Compound	Functional	Remark	Electron barrier from the first layer into the second [eV]
SrTi0.75Ge0.25O3/K0.5Ag0.5NbO3 heterojunction (substrate: NaSbO3(001))	an ML model of a dielectric-dependent hybrid + SOC	this method failed a lab check	-0.72
β-Al1.5In0.5O3/β-Al0.75Ga1.25O3 heterojunction (substrate: β-Al0.5Ga1.5O3(010))	an ML model of a dielectric-dependent hybrid + SOC	this method failed a lab check	0.03
β-Al0.25In0.25Ga1.5O3/β-Al1.5Ga0.5O3 heterojunction (substrate: β-Ga2O3(−201))	an ML model of a dielectric-dependent hybrid + SOC	this method failed a lab check	1.08
PbZr0.25Ge0.75O3/SrSnO3 heterojunction (substrate: BaTiO3(001))	an ML model of a dielectric-dependent hybrid + SOC	this method failed a lab check	0.00
NaSbO3/BaTiO3 heterojunction (substrate: YSc0.25In0.75O3(001))	an ML model of a dielectric-dependent hybrid + SOC	this method failed a lab check	1.15
β-In0.5Ga1.5O3/β-In0.25Ga1.75O3 on β-AlGaO3(010)	an ML model of a dielectric-dependent hybrid + SOC	this method failed a lab check	0.30
β-Al0.75Ga1.25O3/β-In0.25Ga1.75O3 heterojunction (substrate: β-Al0.5Ga1.5O3(010))	an ML model of a dielectric-dependent hybrid + SOC	this method failed a lab check	-1.07
AgTaO3/NaTa0.75Nb0.25O3 heterojunction (substrate: Sr0.5Pb0.5Zr0.25Ge0.75O3(001))	an ML model of a dielectric-dependent hybrid + SOC	this method failed a lab check	-0.03